Estimated by a model fitted to DFT

According to ML-r2SCAN+rVV10, Cmcm BaPd(010) on Fm-3m Rh(110) has a work of separation of 2.14 J/m².
At the ML-r2SCAN+rVV10 level, a film of PrHg(110) on tin dioxide (100) (remark: this method failed a lab check: work of separation) shows a work of separation of 2.83 J/m².